Hf6RuSb2 [P-62m, #189] by ML-r2SCAN (remark: probably metallic, and in good metals electrons carry most of the heat) → amorphous limit of the lattice thermal conductivity 0.65 W/(m K)
Pr2Fe17N3 [R-3m] by ML-r2SCAN → lowest free-carrier plasma energy 1.9 eV